Surrogate-model predictions

cubic PrCd(100) on top of cubic CuBr(110) | surrogate r²SCAN+rVV10 (remark: this method failed a lab check: work of separation) | interface separation energy: 1.94 J/m^2
trigonal AlPO₄(101̄0) on top of tetragonal CaMoO₄(101) | surrogate r²SCAN+rVV10 | interface separation energy: 0.89 J/m^2
P63/mmc Ti2GaC(10-10) on P42/mnm ZnF2(110) | surrogate r²SCAN+rVV10 (remark: this method failed a lab check: work of separation) | interface separation energy: 1.37 J/m^2
Pnnm Pd2B(110) on P63mc ZnO(10-10) | surrogate r²SCAN+rVV10 (remark: this method failed a lab check: work of separation) | interface separation energy: 1.37 J/m^2
hexagonal AuSn(101̄0) on top of cubic LaSn₃(111) | surrogate r²SCAN+rVV10 | interface separation energy: 1.27 J/m^2
Fm-3m BaTe(100) on F-43m ZnSe(100) | surrogate r²SCAN+rVV10 | interface separation energy: 0.57 J/m^2
rhombohedral PdCoO₂(011̄2) on top of rhombohedral GeTe(112̄0) | surrogate r²SCAN+rVV10 (remark: this method failed a lab check: work of separation) | interface separation energy: 1.14 J/m^2
orthorhombic NiSi(111) on top of cubic Th(111) | surrogate r²SCAN+rVV10 | interface separation energy: 3.63 J/m^2
hexagonal TaSi₂(0001) on top of cubic CdSe(111)A | surrogate r²SCAN+rVV10 (remark: this method failed a lab check: work of separation) | interface separation energy: 1.23 J/m^2
P-6m2 NbN(10-10) on R-3m LiCoO2(0001) | surrogate r²SCAN+rVV10 (remark: this method failed a lab check: work of separation) | interface separation energy: 1.06 J/m^2
cubic Mo(100) on top of orthorhombic CaZrO₃(001) | surrogate r²SCAN+rVV10 (remark: this method failed a lab check: work of separation) | interface separation energy: 2.34 J/m^2
Pa-3 PdAs2(100) on Fm-3m PbSe(100) | surrogate r²SCAN+rVV10 (remark: this method failed a lab check: work of separation) | interface separation energy: 0.86 J/m^2